Machine-learning estimates, not calculations

| Compound | Theory | Remark | Ideal work of separation [J/m²] |
|---|---|---|---|
| P4/mcc NbTe4(111) on P21 Te2O5(10-1) | ML-r2SCAN+rVV10 | this method failed a lab check: work of separation | 0.87 |
| MAX-phase Ti$_2$AlN(10$\bar{1}$0)/SiC(110) (F$\bar{4}$3m) | ML-r2SCAN+rVV10 | this method failed a lab check: work of separation | 2.48 |
| orthorhombic BaCeO$_3$(001)/orthorhombic BaPbO$_3$(100) | ML-r2SCAN+rVV10 | - | 2.68 |
| Ce(001) on BaSO4(100) (baryte structure) | ML-r2SCAN+rVV10 | this method failed a lab check: a work of adhesion's change between two substrates | 0.89 |
| RuAl(110) on Ti-ended CaTiO3(010) (orthorhombic perovskite structure) | ML-r2SCAN+rVV10 | this method failed a lab check: a work of adhesion's change between two substrates | 1.75 |
| hexagonal MoC(10$\bar{1}$0)/tetragonal CuAlS$_2$(110) | ML-r2SCAN+rVV10 | this method failed a lab check: work of separation | 1.44 |
| cubic FeCo(110)/cubic PbS(110) | ML-r2SCAN+rVV10 | this method failed a lab check: work of separation | 1.84 |
| fcc Ni(111)/hexagonal AcCl$_3$(10$\bar{1}$0) | ML-r2SCAN+rVV10 | this method failed a lab check: work of separation | 0.66 |
| P-3m1 TiSe2(0001) on Pm-3m LaCd(111) | ML-r2SCAN+rVV10 | - | 1.81 |
| hexagonal Cd(0001)/cubic ZrO$_2$(111) | ML-r2SCAN+rVV10 | this method failed a lab check: work of separation | 0.52 |
| Pt(001)/LiYF$_4$(112) interface | ML-r2SCAN+rVV10 | this method failed a lab check: a work of adhesion's change between two substrates | 0.51 |
| Na(110)/ZnO(11$\bar{2}$0) interface | ML-r2SCAN+rVV10 | this method failed a lab check: a work of adhesion's change between two substrates | 0.89 |
| Pd(001)/PbWO$_4$(101) interface | ML-r2SCAN+rVV10 | this method failed a lab check: a work of adhesion's change between two substrates | 0.91 |
| Pnma GeS(100) on Fm-3m Rb2S(111) | ML-r2SCAN+rVV10 | - | 0.26 |
| Ti(0001)/AlN(11$\bar{2}$0) interface | ML-r2SCAN+rVV10 | this method failed its lab check | 2.95 |
| cubic Ba$_3$SnO(110)/bcc Li(110) | ML-r2SCAN+rVV10 | - | 0.6 |